Surrogate-model predictions

Q: What does estimated HSE06 give for a nearest-neighbor pair of zirconium on the strontium site and beryllium on the titanium site in tetragonal SrTiO3 [I4/mcm]?
A: The E_B (neutral) is 5.17 eV.